Surrogate-model predictions

crystal, functional, remark, work of separation [J/m²]
cubic FeNi₃ (100) grown on cubic YNiSb (110), ML-predicted r2SCAN+rVV10, this method failed a lab check: work of separation, 3.14
cubic Pd (100) grown on orthorhombic BaGeO₃ (001), ML-predicted r2SCAN+rVV10, this method failed a lab check: work of separation, 0.96
monoclinic Ta₂Te₃ (201̄) grown on tetragonal Nb₃Si₂ (100), ML-predicted r2SCAN+rVV10, -, 1.73
trigonal Sc₂C (0001) grown on orthorhombic CaZrO₃ (001), ML-predicted r2SCAN+rVV10, this method failed a lab check: work of separation, 2.1
cubic HfRu (100) grown on orthorhombic BaTiO₃ (100), ML-predicted r2SCAN+rVV10, this method failed a lab check: work of separation, 2.87
trigonal GeO₂ (101̄1) grown on rhombohedral CrGeTe₃ (0001), ML-predicted r2SCAN+rVV10, -, 0.35
cubic AcH₂ (110) grown on rhombohedral Al₂O₃ (0001), ML-predicted r2SCAN+rVV10, this method failed a lab check: work of separation, 1.92
P-3m1 Ta2C(10-10) on Pnma BaCu2Se2(001), ML-predicted r2SCAN+rVV10, this method failed a lab check: work of separation, 3.54
Fm-3m Co2MnSi(111) on R-3m NaInSe2(10-11), ML-predicted r2SCAN+rVV10, this method failed a lab check: work of separation, 1.68
Pmn21 Ag3PS4(100) on P21/m V2O5(001), ML-predicted r2SCAN+rVV10, -, 0.4
cubic LuNiSb (110) grown on rhombohedral RbLaS₂ (101̄4), ML-predicted r2SCAN+rVV10, -, 0.86
cubic Cr (110) grown on tetragonal Bi₂O₂Te (103), ML-predicted r2SCAN+rVV10, this method failed a lab check: work of separation, 2.5
orthorhombic ZrGe (010) grown on cubic ScSb (100), ML-predicted r2SCAN+rVV10, -, 1.46
hexagonal Zn (0001) grown on hexagonal SrPd₅ (112̄1), ML-predicted r2SCAN+rVV10, -, 2.89
Fm-3m NaBr(100) on Pm-3m RbCaF3(100), ML-predicted r2SCAN+rVV10, -, 0.38
Fm-3m Cu(110) on Cmcm YGe3(021), ML-predicted r2SCAN+rVV10, -, 2.58